Surrogate-model predictions

P4/nmm HfSiS(001) on Fd-3m YPt2(110) by ML-r2SCAN+rVV10 -> work of separation per unit area 1.23 J/m²
film of orthorhombic SrRuO3(010) on tetragonal Ta2B(001) by ML-r2SCAN+rVV10 -> work of separation per unit area 6.57 J/m²
film of hexagonal Zr(10-10) on tetragonal Ta3B2(100) by ML-r2SCAN+rVV10 -> work of separation per unit area 4.75 J/m²
R-3m KNdS2(0001) on I4122 CdAs2(100) by ML-r2SCAN+rVV10 -> work of separation per unit area 0.65 J/m²
Pm-3m VTc(100) on I4/mcm CuAl2(101) by ML-r2SCAN+rVV10 -> work of separation per unit area 4.55 J/m²
P-3m1 Ag2F(01-11) on Pnma Nb2C(100) by ML-r2SCAN+rVV10 -> work of separation per unit area 2.99 J/m²
film of hexagonal BeO(10-10) on rhombohedral TlBiS2(10-14) by ML-r2SCAN+rVV10 -> work of separation per unit area 0.81 J/m²
orthorhombic perovskite-type NaTaO3(010) with a Ba(110) overlayer by ML-r2SCAN+rVV10 (remark: this method failed a lab check: a work of adhesion's change between two substrates) -> interface separation energy 0.99 J/m²
film of bcc Na(111) on PbFCl-type BaHCl(001) by ML-r2SCAN+rVV10 (remark: this method failed a lab check: work of separation) -> work of separation per unit area 0.16 J/m²
baryte-type BaSO4(100) with an Al(001) overlayer by ML-r2SCAN+rVV10 (remark: this method failed a lab check: a work of adhesion's change between two substrates) -> interface separation energy 0.52 J/m²
film of hexagonal Sc5Si3(0001) on hexagonal PrBr3(10-10) by ML-r2SCAN+rVV10 (remark: this method failed a lab check: work of separation) -> work of separation per unit area 0.95 J/m²
Pnma LaInO3(001) on I4/mcm KInTe2(110) by ML-r2SCAN+rVV10 -> work of separation per unit area 1.07 J/m²
film of NiAs-type RhTe(10-10) on Pu2C3-type Y2C3(110) by ML-r2SCAN+rVV10 -> work of separation per unit area 2.24 J/m²
film of cubic TiW(111) [bcc (111)] on L21 Co2MnAl(110) by ML-r2SCAN+rVV10 -> work of separation per unit area 4.18 J/m²
film of α-Pt2Si(100) on bcc Ta(110) by ML-r2SCAN+rVV10 -> work of separation per unit area 4.47 J/m²
Pnma TiSi(001) on P4/mmm FePt(101) by ML-r2SCAN+rVV10 -> work of separation per unit area 3.24 J/m²
film of hexagonal CuS(0001) on orthorhombic Nb5B6(010) by ML-r2SCAN+rVV10 -> work of separation per unit area 3.8 J/m²
C2/m Ni3Sn4(20-1) on I41/a HfGeO4(112) by ML-r2SCAN+rVV10 (remark: this method failed a lab check: work of separation) -> work of separation per unit area 1.06 J/m²
film of trigonal TiSe2(0001) on cubic RbH(100) by ML-r2SCAN+rVV10 (remark: this method failed a lab check: work of separation) -> work of separation per unit area 0.36 J/m²
film of cubic ZnS(110) on cubic Ho2O3(110) by ML-r2SCAN+rVV10 -> work of separation per unit area 1.37 J/m²
film of cubic ZrC(100) on trigonal CaCd2As2(10-11) by ML-r2SCAN+rVV10 (remark: this method failed a lab check: work of separation) -> work of separation per unit area 0.85 J/m²
film of orthorhombic Sr3As4(110) on tetragonal Pb2ZrTiO6(110) [perovskite (100)] by ML-r2SCAN+rVV10 -> work of separation per unit area 1.02 J/m²
ZrO2(210) (polar orthorhombic hafnia type) with a Zr(0001) overlayer by ML-r2SCAN+rVV10 (remark: this method failed a lab check: a work of adhesion's change between two substrates) -> interface separation energy 2.17 J/m²
Pnnm PtGe2(010) on F-43m CdTe(110) by ML-r2SCAN+rVV10 (remark: this method failed a lab check: work of separation) -> work of separation per unit area 0.68 J/m²
film of cubic NbC(100) on tetragonal HfSiS(001) by ML-r2SCAN+rVV10 -> work of separation per unit area 0.66 J/m²
film of tetragonal Mo5Si3(101) on orthorhombic Mo2C(010) by ML-r2SCAN+rVV10 -> work of separation per unit area 5.07 J/m²
film of tetragonal Ta3B2(100) on cubic V3Si(110) by ML-r2SCAN+rVV10 -> work of separation per unit area 5.46 J/m²
film of bcc Cs(110) on cubic TiC(100) by ML-r2SCAN+rVV10 -> work of separation per unit area 0.62 J/m²
film of hexagonal Ru7B3(10-10) on hexagonal K3Sb(10-11) by ML-r2SCAN+rVV10 (remark: this method failed a lab check: work of separation) -> work of separation per unit area 1.41 J/m²
film of fcc Ag(111) on tetragonal Ga2AsP(100) [zincblende (110)] by ML-r2SCAN+rVV10 (remark: this method failed a lab check: work of separation) -> work of separation per unit area 1.21 J/m²
film of orthorhombic LaYO3(001) on tetragonal GeO2(110) by ML-r2SCAN+rVV10 -> work of separation per unit area 2.57 J/m²
film of cubic LaMg2(100) on tetragonal AgGaSe2(101) by ML-r2SCAN+rVV10 (remark: this method failed a lab check: work of separation) -> work of separation per unit area 2.21 J/m²